Calculated results with some random noise added

[approximate HSE06] α-Al2O3 in R-3c, F_O-Y_Al complex (remark: some electrons of F_O–Y_Al(-2) may be the host's own): location of ε(-1/-2) above the valence band edge = 7.57 eV